Estimated by a model fitted to DFT

* Im-3m Mo(110) on I-42d AgGaTe2(110): ML-estimated r2SCAN+rVV10 (remark: this method failed a lab check: work of separation) work of separation 2.22 J/m²
* Cu (110) [Fm-3m] deposited on Rb2S (110) [Fm-3m]: ML-estimated r2SCAN+rVV10 (remark: this method failed a lab check: work of separation) work of separation 0.87 J/m²
* YIr2 (100) [Fd-3m] deposited on ZnAl2Te4 (100) [I-4]: ML-estimated r2SCAN+rVV10 (remark: this method failed a lab check: work of separation) work of separation 2.27 J/m²
* As (0001) [R-3m] deposited on BP (100) [F-43m]: ML-estimated r2SCAN+rVV10 (remark: this method failed a lab check: work of separation) work of separation 1.7 J/m²
* CuAu (101) on a BaO (001) substrate: ML-estimated r2SCAN+rVV10 (remark: this method failed a lab check: a work of adhesion's change between two substrates) work of separation 0.85 J/m²
* Ir (111) [Fm-3m] deposited on PrAlO3 (0001) [R-3c]: ML-estimated r2SCAN+rVV10 (remark: this method failed a lab check: work of separation) work of separation 1.25 J/m²
* Cr5B3 (112) [I4/mcm] deposited on Li (110) [Im-3m]: ML-estimated r2SCAN+rVV10 work of separation 2.69 J/m²
* W (110) [Pm-3n] deposited on Na (110) [Im-3m]: ML-estimated r2SCAN+rVV10 work of separation 1.48 J/m²
* PdSi (011) [Pnma] deposited on LaZn (110) [Pm-3m]: ML-estimated r2SCAN+rVV10 work of separation 2.62 J/m²
* Co2AlSi2 (0001) [P-3m1] deposited on AgCuS (100) [Cmcm]: ML-estimated r2SCAN+rVV10 (remark: this method failed a lab check: work of separation) work of separation 1.62 J/m²
* Fe (100) [Im-3m] deposited on HfN (100) [Fm-3m]: ML-estimated r2SCAN+rVV10 work of separation 2.81 J/m²
* ZrB2 (11-20) [P6/mmm] deposited on Al (100) [Fm-3m]: ML-estimated r2SCAN+rVV10 work of separation 3.28 J/m²
* Fm-3m GeTe(110) on I4/mmm XeF2(101): ML-estimated r2SCAN+rVV10 work of separation 0.29 J/m²
* Pt (100) [Fm-3m] deposited on InGaAs2 (100) [P-4m2] [zincblende (110)]: ML-estimated r2SCAN+rVV10 (remark: this method failed a lab check: work of separation) work of separation 3.05 J/m²
* Cmcm BaZnOS(110) on P-4m2 HgCdTe2(100) [zincblende (110)]: ML-estimated r2SCAN+rVV10 work of separation 0.86 J/m²
* ZnAl2O4 (100) [Fd-3m] deposited on PbZrO3 (001) [Pbam]: ML-estimated r2SCAN+rVV10 work of separation 2.25 J/m²
* PbTi3O7 (001) [P2_1/m] deposited on RbErO2 (10-14) [R-3m]: ML-estimated r2SCAN+rVV10 work of separation 1.64 J/m²
* Cu3Sn (001) [Pmmn] deposited on Tb (0001) [P6_3/mmc]: ML-estimated r2SCAN+rVV10 work of separation 2.86 J/m²
* In (001) [I4/mmm] deposited on SrN2O6 (100) [Pa-3]: ML-estimated r2SCAN+rVV10 (remark: this method failed a lab check: work of separation) work of separation 0.31 J/m²
* NdMg2 (111) [Fd-3m] deposited on CoGa (111) [Pm-3m]: ML-estimated r2SCAN+rVV10 work of separation 3.38 J/m²
* MgPd (110) [Pm-3m] deposited on CaMg2Sb2 (10-11) [P-3m1]: ML-estimated r2SCAN+rVV10 (remark: this method failed a lab check: work of separation) work of separation 1.16 J/m²
* ThRh3 (111) [Pm-3m] deposited on NiSi2 (111) [Fm-3m]: ML-estimated r2SCAN+rVV10 work of separation 3.64 J/m²
* P63/mmc Re(0001) on I-42d CuInS2(103): ML-estimated r2SCAN+rVV10 (remark: this method failed a lab check: work of separation) work of separation 2.76 J/m²
* CoAl (110) on a RuO2 (101) substrate: ML-estimated r2SCAN+rVV10 (remark: this method has passed no lab check, and failed one on pairs that react) work of separation 3.17 J/m²